# Neural-network predictions for possibly hypothetical materials (not simulated directly)

According to ML-HSE06 with spin–orbit coupling, the indium arsenide/Hg0.4375Mg0.5625S0.8125Se0.1875 heterojunction, (110) orientation, at the in-plane lattice constant of In0.75Ga0.25As (remark: this method failed a lab check) has a hole barrier from the first layer into the second of 1.28 eV.
According to ML-HSE06 with spin–orbit coupling, the Si0.3125Ge0.65625Sn0.03125/Si0.90625Sn0.09375 heterojunction, (001) orientation, at the in-plane lattice constant of ZnS0.0625Te0.9375 (remark: this method failed a lab check) has a hole barrier from the first layer into the second of 0.26 eV.
According to ML-HSE06 with spin–orbit coupling, the Zn0.3125Cd0.6875Se/In0.5Ga0.5Sb heterojunction, (110) orientation, at the in-plane lattice constant of Cd0.0625Mg0.9375Se (remark: this method failed a lab check) has a hole barrier from the first layer into the second of -1.81 eV.
At the ML-HSE06 with spin–orbit coupling level, In0.4375Ga0.5625Sb/In0.625Al0.375P on InP(001) (remark: this method failed a lab check) shows a hole barrier from the first layer into the second of 1.49 eV.
At the ML-HSE06 with spin–orbit coupling level, the In0.9375Al0.0625As/CdS0.5Se0.3125Te0.1875 heterojunction, (001) orientation, at the in-plane lattice constant of InAs (remark: this method failed a lab check) shows a hole barrier from the first layer into the second of 0.65 eV.
According to ML-HSE06 with spin–orbit coupling, the In0.875Ga0.125As/GaAs0.4375P0.5625 heterojunction, (001) orientation, at the in-plane lattice constant of GaAs (remark: this method failed a lab check) has a hole barrier from the first layer into the second of 0.46 eV.
According to ML-HSE06 with spin–orbit coupling, Sn/In0.1875Al0.8125As0.8125Sb0.1875 on In0.875Al0.125P(001) (remark: this method failed a lab check) has a hole barrier from the first layer into the second of 0.71 eV.
At the ML-HSE06 with spin–orbit coupling level, the InAs0.5P0.5/In0.5625Al0.4375As heterojunction, (001) orientation, at the in-plane lattice constant of GaSb (remark: this method failed a lab check) shows a hole barrier from the first layer into the second of -0.03 eV.
At the ML-HSE06 with spin–orbit coupling level, the aluminum antimonide/GaAs0.875P0.125 heterojunction, (001) orientation, at the in-plane lattice constant of AlAs (remark: this method failed a lab check) shows a hole barrier from the first layer into the second of 0.68 eV.
According to ML-HSE06 with spin–orbit coupling, the InAs0.875Sb0.125/MgS0.3125Te0.6875 heterojunction, (110) orientation, at the in-plane lattice constant of InSb (remark: this method failed a lab check) has a hole barrier from the first layer into the second of 0.98 eV.
According to ML-HSE06 with spin–orbit coupling, the In0.5Ga0.5Sb/In0.5625Ga0.4375Sb heterojunction, (001) orientation, at the in-plane lattice constant of CdTe (remark: this method failed a lab check) has a hole barrier from the first layer into the second of 0.01 eV.
At the ML-HSE06 with spin–orbit coupling level, the GaAs0.1875Sb0.8125/In0.875Ga0.125As heterojunction, (001) orientation, at the in-plane lattice constant of InP (remark: this method failed a lab check) shows a hole barrier from the first layer into the second of 0.57 eV.
According to ML-HSE06 with spin–orbit coupling, the In0.125Al0.6875Ga0.1875N/Al0.5Ga0.5N heterojunction, (0001) orientation, at the in-plane lattice constant of In0.1875Ga0.8125N (remark: this method failed a lab check) has a hole barrier from the first layer into the second of -0.07 eV.
At the ML-HSE06 with spin–orbit coupling level, the zinc sulfide/Al0.3125Ga0.6875As0.625P0.375 heterojunction, (001) orientation, at the in-plane lattice constant of GaAs (remark: this method failed a lab check) shows a hole barrier from the first layer into the second of -1.13 eV.
At the ML-HSE06 with spin–orbit coupling level, the indium phosphide/InAs0.8125Sb0.1875 heterojunction, (001) orientation, at the in-plane lattice constant of GaAs (remark: this method failed a lab check) shows a hole barrier from the first layer into the second of -0.91 eV.
At the ML-HSE06 with spin–orbit coupling level, Cd0.1875Mg0.8125S/ZnSe0.8125Te0.1875 on ZnSe(001) (remark: this method failed a lab check) shows a hole barrier from the first layer into the second of -1.74 eV.